ML-r2SCAN with HSE06 band edges predicts that a RhSi/α-Ga₂O₃(0001) Schottky junction (remark: this method failed a lab check) has a ΦBn of 0.8 eV. ML-r2SCAN with HSE06 band edges predicts that a MoNi₄/4H-SiC(0001) Schottky junction (remark: this method failed a lab check) has a ΦBn of 1.5 eV. ML-r2SCAN with HSE06 band edges gives Zr3Ir on α-Ga2O3(0001) (remark: this method failed a lab check) a ΦBn of 0.0 eV. ML-r2SCAN with HSE06 band edges gives a V₃Si/ZnSe(001) Schottky junction (remark: this method failed a lab check) a ΦBn of 1.3 eV.